orthorhombic Cr3Ir7 intermetallic (space group Amm2) by ML-DFT-r2SCAN -> single-crystal elastic constant C13 160 GPa
monoclinic PtCaSeS2 (space group C2/m) by ML-r2SCAN+rVV10 -> highest zone-centre LO frequency 361 cm⁻¹